A fitted model's guesses for real and hypothetical materials (not simulated directly):

amorphous Hf0.9Sc0.1O1.95/Si stack / ML-r²SCAN with hybrid band edges, after melting in r²SCAN (remark: this method failed a lab check) / ΔEc (Hf0.9Sc0.1O1.95 minus Si): 1.53 eV